# Surrogate-model predictions for possibly hypothetical materials (not first-principles results)

Task: estimate the ML-r2SCAN meta-GGA result for Pu2Zn3Pd2Rh12 (space group I4/m).
Answer: states at Fermi level 1.0 per eV per atom

Q: What does ML-r2SCAN+rVV10 give for Sn7C54 (space group P-31m)?
A: The states at Fermi level is 0.10 per eV per atom.

Q: What does ML-r2SCAN meta-GGA give for PtFe4Hf (space group F-43m)?
A: The states at Fermi level is 0.9 per eV per atom.

Task: estimate the ML-DFT (PBEsol) result for Ge2MnSi (space group I4/mmm).
Answer: states at Fermi level 0.43 per eV per atom